{"formula": "Hf2Co2BiSb", "sg": "P-4m2, #115", "xc": "ML-r2SCAN, quasi-harmonic to first order", "r2SCAN-calculated average linear thermal expansivity at T = 300 K [ppm/°C]": 7.8}